{"formula": "Zr₄C₃ (zirconium carbide)", "sg": "C2/m", "case": "(100)-oriented surface", "xc": "ML-r²SCAN+rVV10", "WF [eV]": 4.43}
{"formula": "Li2PdSi", "sg": "F-43m", "case": "(100) surface", "xc": "ML-r2SCAN", "WF [eV]": 3.24}
{"formula": "Ti₂₁In₅Si₄C₁₂O", "sg": "P6̄", "case": "(0001)-oriented surface", "xc": "ML-r2SCAN", "WF [eV]": 4.44}
{"formula": "Chevrel-phase NdMo₆Se₈", "case": "(0001)-oriented surface", "xc": "ML-r²SCAN+rVV10", "WF [eV]": 4.17}
{"formula": "ZrTi₃C₂Sb₂", "sg": "P3m1", "case": "(112̄0)-oriented surface", "xc": "ML-r2SCAN", "WF [eV]": 3.79}
{"formula": "intermetallic Zr₃Au", "sg": "Pm3̄n", "case": "(221)-oriented surface", "xc": "ML-r²SCAN+rVV10", "WF [eV]": 3.59}
{"formula": "intermetallic PdPt", "sg": "C2/m", "case": "(201̄)-oriented surface", "xc": "ML-r2SCAN", "WF [eV]": 5.26}
{"formula": "Cr₂Co₃N (chromium cobalt nitride)", "sg": "P6̄m2", "case": "(112̄0)-oriented surface", "xc": "ML-r2SCAN", "WF [eV]": 4.26}
{"formula": "intermetallic Sr₁₂InGa₁₀Au₄", "sg": "Ibam", "case": "(010)-oriented surface", "xc": "ML-r2SCAN", "WF [eV]": 2.54}
{"formula": "O₂Ta₄N₃", "sg": "P4₂/mnm", "case": "(100)-oriented surface", "xc": "ML-r2SCAN", "WF [eV]": 4.43}
{"formula": "Ba₁₂Al₆Sb₁₂As", "sg": "Pmmm", "case": "(010)-oriented surface", "xc": "ML-r²SCAN+rVV10", "WF [eV]": 2.59}
{"formula": "LiNi₃O₄ (lithium nickel oxide)", "sg": "Cmmm", "case": "(111)-oriented surface", "xc": "ML-r2SCAN", "WF [eV]": 4.61}
{"formula": "Ti4ZnC2", "sg": "Cmcm", "case": "(130) surface", "xc": "ML-r2SCAN", "WF [eV]": 4.05}
{"formula": "Mg5CuPd", "sg": "C2", "case": "(201) surface", "xc": "ML-r2SCAN", "WF [eV]": 3.65}
{"formula": "MgHf₅N₆ (magnesium hafnium nitride)", "sg": "C2/m", "case": "(510)-oriented surface", "xc": "ML-r2SCAN", "WF [eV]": 2.00}
{"formula": "SmAg3PdAu4", "sg": "P4/mmm", "case": "(104) surface", "xc": "ML-r2SCAN", "WF [eV]": 4.32}